Estimates, from a fitted model

Table. ML-estimated enthalpy of formation [eV/atom].
CaEr2O4: -3.73
F6K2Co: -2.42
nickel(II) hydride (NiH2): 0.01
BeW2: -0.07
ZrSe [P4/nmm, tetragonal]: -1.45
LiAg9S5: -0.24
hafnium diarsenide (HfAs2): -0.85
PrS0.63Se0.37I: -2.07
Sn9AsH3O21: -1.76
KBa10Ga6N13: -0.76
Ca3Sb3ClO14: -1.97
sulfur(IV) chloride (SCl4): -0.30
CaPbO3: -1.99
Gd3Cl11: -2.36
TiN0.784O0.196: -1.98
bismuth monophosphide (BiP): -0.02
PdSi2: -0.33
Ca2As: -1.09
Zn2O3: -1.26
Pr2Pd2O7 [Fd-3m, cubic]: -2.07
PN3: 0.23
GdSr2O3F: -3.56
RhClS: -0.72
Ca8Si5N12: -1.42